Learned estimates of DFT results for possibly hypothetical materials:

When trigonal La₅Cu₆O₄S₇ [P3̄m1, no. 164] is calculated with ML-r2SCAN, the largest spin moment within a sphere is 0.28 μB.
When orthorhombic Sc₆Ti₄Cr₆Mo₄C₁₅ [Imma, no. 74] is calculated with ML-r2SCAN, the largest spin moment within a sphere is 1.49 μB.